These calculated values have been blurred a little, so none is exact.

We consider As hopping between interstitial positions in O2Zr (P21/c, monoclinic, monoclinic, 5+ charge state), for which the approximate DFT (r2SCAN) energy barrier for migration along [1 0 1] is 2.64 eV.
Our approximate r²SCAN with HSE06 band edges estimate of the n-type Schottky barrier height for the PdPb2/3C-SiC (001) interface (remark: this method failed its lab check) is about 0.60 eV.
Applied to vacancy-mediated P diffusion on the N sublattice in BN (P63/mmc, hexagonal, hexagonal, 1+ charge state), approximate DFT (r2SCAN) gives the E_mig within the (0 0 1) plane as about 5.0 eV.
Question: For a pair made of a substitutional C atom and a substitutional S atom in diamond-cubic Ge, what is the association energy (neutral pair from neutral constituents, > 0 is attractive) in approximate hybrid DFT (HSE06)? Answer: about 1.10 eV.
The entry for a Σ27(115) grain boundary in Rh with H in hole 2 and P for its tight atom records the approximate r²SCAN (Ansatz, on a learned potential's structure, mesh ang: 32) average segregation energy per defect as about -0.1 eV.
As for In incorporated on Ge or Si sites at the boundary between the Si0.5Ge0.5 layer and the underlying Si(110) (1.19 × 10¹⁴ atoms per square centimeter) (remark: the alloy is an ordered stand-in), the energy to transfer the dopant from the Si0.5Ge0.5 interior to the interface with approximate DFT (r2SCAN) comes out at 0.01 eV.
The approximate hybrid DFT (HSE06) prediction for the association energy (Fermi energy at the valence band edge, > 0 is attractive) of a pair made of an As-on-Si substitution and a Hf-on-Si substitution in quartz (O2Si) (P3221, trigonal) is 0.1 eV.
Entry for a pair made of a substitutional Sn atom and interstitial O in Si-I: approximate hybrid DFT (HSE06) association energy (neutral pair from neutral constituents, > 0 is attractive) = 0.31 eV.
Modelling a monoclinic BiVO4 (010)/rhombohedral ZnPdF6 (01-12) junction with approximate r²SCAN+rVV10 with HSE06 band edges, one finds that the valence band offset of BiVO4 with respect to ZnPdF6 is 2.02 eV.
